Compound & Symmetry & System & Method & Remark & Result \\
\hline
single-layer tungsten diselenide covered by a-Zr$_{0.8}$Al$_{0.2}$O$_{1.38}$N$_{0.35}$ & - & - & ML-r²SCAN with hybrid band edges & a learned potential made the glass; this method failed a lab check & ΔE$_{c}$ (insulator minus the semiconductor) 0.99 eV \\
Sr$_{3}$Rb$_{2}$Cl$_{8}$ & C2/m & (010)-oriented surface & ML-r²SCAN+rVV10 & - & ionization potential (IP) 6.76 eV \\
BiY$_{2}$Se$_{6}$ & P-31m & - & ML-r²SCAN+rVV10 & - & estimated bandgap 0.00 eV \\
actinium nitride (AcN) & Fm-3m & - & ML-r²SCAN+rVV10 & - & shear modulus 65 GPa \\